All values below are estimates from a machine-learned model of what the named method would give, not calculations or measurements. Some random noise has been added.

When the (Br_O–Li_i) defect complex in ordered Hf0.5Zr0.5O2 (Pc, monoclinic, long-range-ordered alloy) is treated with ML-HSE, the binding energy E_b (energy cost of separating the pair) for neutral defects is -0.3 eV.
For the pair binding energy for neutral pair from neutral constituents (positive means attraction) for a Cr–Ta defect pair (Cr_{Si}–Ta_{i}) in zinc-blende SiGe (an ordered alloy), the ML-HSE value is about 2.7 eV.
With ML-HSE, the binding energy of the added interstitial for the Zn_i defect attached to a vacant site bordered by one In in substitutional positions in diamond cubic Si (Fd-3m) (remark: all defects neutral) is about 3.7 eV.
We report the ML-r²SCAN segregation energy per atom (most stable interface position minus a position inside the semiconductor) for a single boron interstitial at the Rh (fcc)/SiGe (001) interface (remark: an idealized interface) as -4.26 eV.
For the segregation energy (negative when the best interface site is more stable than a site inside the semiconductor) for vanadium at an interstitial site at the interface of Ge (111) with an overlayer of Sr (remark: an idealized interface), the ML-r²SCAN value is about -1.4 eV.
We report the ML-HSE binding energy of the complex for neutral defects (energy cost of separating the pair) for a vacancy of Zn next to W on Zn's site in zinc-blende ZnS (F-43m) as 4.3 eV.
The ML-r2SCAN+rVV10 prediction for the work of separation (relaxed separated slabs minus the joined interface, per unit area, with the impurity on its preferred side) of BeAl2O4 (100) covered first with chlorine at 5.2 atoms per nm² and then with Rh (111) (remark: this method failed a lab check: a work of adhesion's change between two substrates) is 0.75 J m-2.
In the ML-HSE description of the vacancy-dopant cluster SnSe2V in Si, the total complex binding energy (summed formation energies of the neutral constituents minus that of the neutral cluster) is 6.3 eV.
The ML-r2SCAN+rVV10 result for the relaxed work of adhesion of Pd (001)/SnO2 (110) with fluorine at an areal density of 10.5 nm^-2 between film and substrate (remark: this method failed a lab check: a work of adhesion's change between two substrates) is 1.6 J m-2.
In the case of the nearest-neighbour pair of a single hydrogen adatom and a single hafnium atom replacing Mo in MoSe2 monolayer, the binding energy (drop in energy from two distant neutral defects to one neutral pair) from ML-HSE is about 2.2 eV.
The ML-r²SCAN bulk-to-interface transfer energy (dopant energy at the best interface site minus that in the semiconductor) for a substitutional selenium atom placed at the a-Sn0.6Zn0.4O1.6-on-Si (001) interface (remark: an idealized interface; a learned potential made the glass) is -2.0 eV.
In the ML-r²SCAN description of an interface between Au (fcc) and Ge (110) containing interstitial cobalt (remark: an idealized interface), the interfacial dopant segregation energy is about -1.4 eV.
